These calculated values have been blurred a little, so none is exact

With approximate HSE06, we obtain for the Sn-on-Hf substitution and an extra N atom between lattice sites side by side in baddeleyite-type HfO2 (remark: N_i can rearrange into a lower defect) a binding energy of the pair in charge state +2 of 0.23 eV.